| crystal | space group | theory | F_vib including zero-point energy at 1000 K [meV atom⁻¹] |
|---|---|---|---|
| Ti16SeN7 | Cmmm | ML-DFT-r2SCAN | -214 |
| orthorhombic NaTlI2Br2 | No. 31 | ML-r²SCAN+rVV10 | -598 |
| tetragonal CuAlGeS4 | No. 82 | ML-DFT-r2SCAN | -312 |
| rhombohedral Mn2V3Ga3FeIr3 | No. 148 | ML-DFT-r2SCAN | -366 |
| monoclinic Na3BeScSi2O8 | No. 8 | ML-DFT-r2SCAN | -172 |
| tetragonal AcAgCr2O8 | No. 119 | ML-DFT-r2SCAN | -271 |
| RuP3 | Im-3 | ML-DFT-r2SCAN | -227 |
| triclinic Ca2CrN3 | No. 2 | ML-DFT-r2SCAN | -206 |
| orthorhombic Ag2PbSe3 | No. 36 | ML-r²SCAN+rVV10 | -562 |
| hexagonal Fe4AlN3 | No. 194 | ML-DFT-r2SCAN | -221 |
| hexagonal ruthenium(IV) sulfide | No. 186 | ML-r²SCAN+rVV10 | -244 |
| monoclinic C10H6CdIn4O4 | No. 12 | ML-r²SCAN+rVV10 | -75 |
| orthorhombic FeMnP | No. 62 | ML-DFT-r2SCAN | -260 |
| BaCN2 | Pnma | ML-DFT-r2SCAN | -237 |
| orthorhombic AgGa3As2Se2 | No. 42 | ML-r²SCAN+rVV10 | -427 |
| monoclinic FeBi3Te6 | No. 12 | ML-r²SCAN+U | -566 |
| LiO2 | Pnnm | ML-DFT-r2SCAN | -198 |
| SrCuSbOSe2 | P21/m | ML-DFT-r2SCAN | -435 |
| orthorhombic Zn3CdTe4 | No. 31 | ML-r²SCAN+rVV10 | -489 |
| orthorhombic K2CaCdBr6 | No. 33 | ML-r²SCAN+rVV10 | -532 |
| orthorhombic Ni2ZnO3 | No. 44 | ML-DFT-r2SCAN | -224 |
| Sr2Sb | I4/mmm | ML-r²SCAN+rVV10 | -541 |
| monoclinic Sr2MgSbO6 | No. 14 | ML-DFT-r2SCAN | -268 |
| triclinic Si2PC2NF12 | No. 2 | ML-r²SCAN+rVV10 | -184 |
| tetragonal K2HgTe | No. 123 | ML-DFT-r2SCAN | -602 |
| hexagonal Hf2SnGeTe2 | No. 187 | ML-r²SCAN+rVV10 | -460 |
| monoclinic Sr2YFe2BiS8 | No. 12 | ML-r²SCAN+U | -389 |
| cubic Sc3Au3Sb4 | No. 220 | ML-DFT-r2SCAN | -482 |
| orthorhombic Ba2Pt(OH)8 | No. 61 | ML-DFT-r2SCAN | -67 |
| Th3Ta2Zn6Cu6 | P6/mmm | ML-DFT-r2SCAN | -440 |
| orthorhombic VS2O7 | No. 43 | ML-r²SCAN+U | -156 |
| KHf2(VO4)3 | R-3 | ML-DFT-r2SCAN | -241 |